Estimated by a model fitted to DFT

| Compound | Functional | Remark | Reversible work per unit area to separate the interface into two free surfaces [J/m²] |
|---|---|---|---|
| trigonal boria-type B2O3(01−11) covered by Rh(001) | ML-r²SCAN+rVV10 | this method failed a lab check: a work of adhesion's change between two substrates | 0.5 |